Surrogate-model predictions

According to ML-predicted r2SCAN+rVV10, YGe3 (001)/YSe (100) has a work of separation of 1.57 J m-2.

According to ML-predicted r2SCAN+rVV10, P63/mmc Ta3AlC2(0001) on I41/amd MoB(001) has a work of separation of 5.83 J m-2.

According to ML-predicted r2SCAN+rVV10, BaPd (010)/V6Si5 (110) has a work of separation of 1.98 J m-2.

According to ML-predicted r2SCAN+rVV10, Nb2B3 (010)/RbLuO2 (0001) (remark: this method failed a lab check: work of separation) has a work of separation of 0.35 J m-2.

According to ML-predicted r2SCAN+rVV10, Ta2Ni (101)/SrCN2 (11-20) (remark: this method failed a lab check: work of separation) has a work of separation of 1.28 J m-2.

At the ML-predicted r2SCAN+rVV10 level, Mo2GaC (0001)/GeSe (001) (remark: this method failed a lab check: work of separation) shows a work of separation of 2.86 J m-2.

At the ML-predicted r2SCAN+rVV10 level, Pm-3m SmRh(100) on P6/mmm BaAg5(11-21) shows a work of separation of 2.49 J m-2.

According to ML-predicted r2SCAN+rVV10, Pm-3m SrHg(100) on Pm-3m NiAl(110) has a work of separation of 1.9 J m-2.

At the ML-predicted r2SCAN+rVV10 level, Pbcn Mo2C(010) on Pm-3m LaZn(110) shows a work of separation of 3.41 J m-2.

According to ML-predicted r2SCAN+rVV10, Ru (10-10)/Hf5Si3 (10-11) has a work of separation of 4.87 J m-2.

At the ML-predicted r2SCAN+rVV10 level, Pm-3m Ni3Si(100) on P4/mmm K2PdCl4(001) (remark: this method failed a lab check: work of separation) shows a work of separation of 0.3 J m-2.

According to ML-predicted r2SCAN+rVV10, Cu (100)/ScPd3 (100) has a work of separation of 3.34 J m-2.

At the ML-predicted r2SCAN+rVV10 level, the interface between Zn (0001) and X2 oxyorthosilicate-structured Y2SiO5 (−111) (remark: this method failed a lab check: a work of adhesion's change between two substrates) shows a work of separation of 0.75 J m-2.

According to ML-predicted r2SCAN+rVV10, YGe3 (001)/NbSe2 (0001) has a work of separation of 0.84 J m-2.

According to ML-predicted r2SCAN+rVV10, P63/mmc C(0001) on I4/m Hf5Te4(110) has a work of separation of 0.41 J m-2.

According to ML-predicted r2SCAN+rVV10, Pm-3m ScPt3(111) on P-3m1 Ti2O(0001) has a work of separation of 5.54 J m-2.